Machine-learning estimates for known or invented materials (not first-principles results)

crystal  method  remark  ε(0)
amorphous Si81Ca19 oxide  ML-r2SCAN  a learned potential made the glass  5.49
amorphous (ZrO2)0.62(SiO2)0.28(HfO2)0.1  ML-r2SCAN  a learned potential made the glass  16.0